Output of a DFT surrogate for materials that may not exist.

ML-r2SCAN+rVV10 run on amorphous Ge20Si4Se48Ba28 (remark: a learned potential made the glass) finished: density = 4.9 g/cm³
ML-r2SCAN+rVV10 run on La2O3-HfO2-Bi2O3 glass (41.3 mol% HfO2 and 4 mol% Bi2O3, balance La2O3) (remark: a learned potential made the glass) finished: density = 7.2 g/cm³
ML-r2SCAN+rVV10 run on BaO/Nb2O5-doped Ta2O5 glass (5.8 mol% BaO and 4.9 mol% Nb2O5) (remark: a learned potential made the glass) finished: density = 7.3 g/cm³
ML-r2SCAN+rVV10 run on Hf0.76Al0.15Zr0.09O1.65N0.18 glass (remark: a learned potential made the glass) finished: density = 8.5 g/cm³
ML-r2SCAN+rVV10 run on Sr45Nb36Se19 glass (remark: a learned potential made the glass) finished: density = 4.3 g/cm³
ML-r2SCAN+rVV10 run on SnO2-Al2O3-ZnO glass (28.2 mol% ZnO and 17.6 mol% Al2O3, balance SnO2) (remark: a learned potential made the glass) finished: density = 5.6 g/cm³
ML-r2SCAN+rVV10 run on amorphous In43Zn30As27 oxide (remark: a learned potential made the glass) finished: density = 5.9 g/cm³
ML-r2SCAN+rVV10 run on La2O3/TiO2-doped ZrO2 glass (4.2 mol% La2O3 and 4.2 mol% TiO2) (remark: a learned potential made the glass) finished: density = 5.5 g/cm³
ML-r2SCAN+rVV10 run on Se47As33Sn20 glass (remark: a learned potential made the glass) finished: density = 5.0 g/cm³
ML-r2SCAN+rVV10 run on amorphous Ca91La9 oxide (remark: a learned potential made the glass) finished: density = 3.3 g/cm³
ML-r2SCAN+rVV10 run on Si67Se33 glass (remark: a learned potential made the glass) finished: density = 3.2 g/cm³
ML-r2SCAN+rVV10 run on amorphous Zn49Hf27W24 oxide (remark: a learned potential made the glass) finished: density = 7.0 g/cm³
ML-r²SCAN run on non-crystalline Zr77Ga16B7 (remark: a learned potential made the glass) finished: density = 6.5 g/cm³
ML-r2SCAN+rVV10 run on amorphous Ba81P19 oxide (remark: a learned potential made the glass) finished: density = 5.3 g/cm³
ML-r2SCAN+rVV10 run on amorphous As2Se88S10 (remark: a learned potential made the glass) finished: density = 4.0 g/cm³
ML-r2SCAN+rVV10 run on Sc0.72La0.28O0.88N0.41 glass (remark: a learned potential made the glass) finished: density = 4.7 g/cm³
ML-r2SCAN+rVV10 run on Ta2O5-PbO-HfO2-GeO2 glass (33.6 mol% PbO, 7.6 mol% GeO2 and 6.1 mol% HfO2, balance Ta2O5) (remark: a learned potential made the glass) finished: density = 7.7 g/cm³
ML-r2SCAN+rVV10 run on TeO2-La2O3 glass (25.8 mol% La2O3, balance TeO2) (remark: a learned potential made the glass) finished: density = 5.7 g/cm³
ML-r²SCAN run on amorphous Si53Ta24N11Ga12 (remark: a learned potential made the glass) finished: density = 7.6 g/cm³
ML-r2SCAN+rVV10 run on SiO2-Bi2O3-HfO2 glass (31 mol% HfO2 and 19 mol% Bi2O3, balance SiO2) (remark: a learned potential made the glass) finished: density = 6.3 g/cm³
ML-r2SCAN+rVV10 run on SiO2-Sc2O3 glass (28.2 mol% Sc2O3, balance SiO2) (remark: a learned potential made the glass) finished: density = 2.9 g/cm³
ML-r2SCAN+rVV10 run on HfO2-Ga2O3-TiO2 glass (25 mol% Ga2O3 and 16.2 mol% TiO2, balance HfO2) (remark: a learned potential made the glass) finished: density = 7.2 g/cm³
ML-r2SCAN+rVV10 run on Te39As34Ge21Sn6 glass (remark: a learned potential made the glass) finished: density = 5.3 g/cm³
ML-r²SCAN run on non-crystalline Ni48Ta31Fe14B7 (remark: a learned potential made the glass) finished: density = 12.2 g/cm³